c-BN(110) contacted by ScNi was studied in ML-DFT-r2SCAN, where its energy per unit interface area equals 2.47 J m⁻².

PaCa3Na2S6 [C2/m] was studied in ML-r2SCAN+rVV10, where its electron effective mass m* equals 1.83 m0.

ZnS(001) contacted by TiCo2Ga was studied in ML-DFT-r2SCAN, where its energy per unit interface area equals 0.81 J m⁻².

Within ML-DFT-r2SCAN, Fe3InV3TiSc2 [P63/mmc] is found to have a plasma frequency of 2.08 eV.

Within ML-DFT-r2SCAN, glassy Co–Y–Si–B (57 at.% Co, 9 at.% Y, 22 at.% Si and 12 at.% B) (remark: a learned potential made the glass) is found to have a mass density ρ_m of 6.85 g cm⁻³.

Within ML-r2SCAN+rVV10 with HSE06 band edges, Pbcm CaNb2O4(010) contacted by Pm-3m VIr3(110) (remark: this method failed a lab check) is found to have an n-SBH of 1.89 eV.

Within ML-r2SCAN+rVV10, CrCoRb2Te4 [P21/c] is found to have an estimated energy gap of 0.17 eV.

As–Sb–Te–Se glass (2 at.% As, 27 at.% Sb, 29 at.% Te and 42 at.% Se) was studied in ML-r2SCAN with HSE06's shift (remark: a learned potential made the glass; this method failed a lab check), where its estimated Tauc gap equals 0.87 eV.